A machine-learned model estimated all of the following values to approximate the stated functional; they are not calculations or measurements. Some random noise has been added.

With the estimated r2SCAN functional, the segregation energy (dopant energy at the best interface site minus that inside the semiconductor) for an interstitial W atom at the interface of Ge(001) with an overlayer of Pt3Sn (relaxed from COD 1523555) (remark: an idealized interface) works out to -3.01 eV.
Q: What is the estimated r2SCAN relaxed separation work (lower of the values for leaving the impurity on the film or on the substrate) for an overlayer of Cr(110) on α-MoB-type WB(112) with 0.83 ML of C at the buried interface (remark: not checked against measurements)? A: 1.7 J/m2.
This section concerns one C atom in an interstitial position bound to the vacancy-centred Mg2V cluster in Ge (remark: all defects neutral), whose interstitial-to-cluster binding energy in estimated HSE06 is 3.79 eV.
Question: For the N_Si substitutional defect at the plane of contact between CaGe and Si(110) (remark: an idealized interface), what is the interfacial segregation energy in estimated r2SCAN? Answer: about -2.7 eV.
The estimated HSE06 value of the binding energy (separated minus paired, all defects neutral) for Ti substituting for Al and the Zr_i defect in adjacent positions in the LaAlO3 (R-3c) lattice is about 0.66 eV.
With exchange and correlation described by estimated r2SCAN, the solute segregation energy (energy with the dopant at its preferred interface site less that with it in the semiconductor) for a single Mn interstitial at the interface of Gd on Si(001) (remark: an idealized interface) is -2.65 eV.
Here the binding energy of the added interstitial for the F interstitial attached to the Be4V complex in Si (Fd-3m) (remark: all defects neutral) is given by estimated HSE06 as 3.4 eV.
Result for Zn substituting for Ge at the Be (hcp)/Ge(110) interface (remark: an idealized interface), estimated r2SCAN level, interface segregation energy: about -0.9 eV.
Estimated relaxed work of separation for Sb(0001) on A-type sesquioxide-type La2O3(0001) with F impurities at 1.2e15 cm⁻² trapped beneath the film (remark: this method failed a lab check: a work of adhesion's change between two substrates) (estimated r2SCAN+rVV10): 0.6 J/m2.
For the binding energy (cost of moving the two defects far apart, all species neutral) for bixbyite In2O3 containing Cu at an interstitial site and W occupying one In site as nearest neighbours, the estimated HSE06 value is -0.6 eV.
The estimated HSE06 value of the pairing energy (isolated neutral defects minus neutral pair, positive if bound) for Li substituting for Si paired with Sn on a host lattice site at nearest-neighbour distance in silicon is about 1.0 eV.
